Learned estimates of DFT results for known or invented materials (not calculations).

- Sc2Zn2MoPtW2 (Pm): ML-r2SCAN resistivity at 300 K 42 μΩ cm
- ErOs (Pm-3m): ML-r2SCAN resistivity at 300 K 9 μΩ cm
- Gd5Sr3O (I4/mcm): ML-PBEsol resistivity at 300 K 133 μΩ cm
- GeRu2Al2 (I4/mmm): ML-PBEsol + SOC resistivity at 300 K 10 μΩ cm
- YSi2 (Cmmm): ML-r2SCAN resistivity at 300 K 29 μΩ cm
- ZrV4GeTe7 (R3m): ML-r2SCAN resistivity at 300 K 204 μΩ cm
- TaW2O2As (Amm2): ML-r2SCAN resistivity at 300 K 52 μΩ cm
- CaPt2Si2 (I4/mmm): ML-r2SCAN resistivity at 300 K 24 μΩ cm
- V2SiSe5 (P1): ML-PBEsol resistivity at 300 K 142 μΩ cm
- Zn2Fe2Ir27PdRu4 (P3m1): ML-r2SCAN resistivity at 300 K 33 μΩ cm
- Ca4MgZn3In4 (P-1): ML-r2SCAN resistivity at 300 K 31 μΩ cm
- Y2Ta4ZnSi4 (Amm2): ML-r2SCAN resistivity at 300 K 57 μΩ cm
- ScNi2Si2 (I4/mmm): ML-r2SCAN resistivity at 300 K 15 μΩ cm
- Y4ZrC4 (C2/m): ML-r2SCAN resistivity at 300 K 90 μΩ cm
- Sc4NiPd3 (Im-3m): ML-r2SCAN resistivity at 300 K 13 μΩ cm
- SrPb3 (Pm-3m): ML-PBEsol + SOC resistivity at 300 K 36 μΩ cm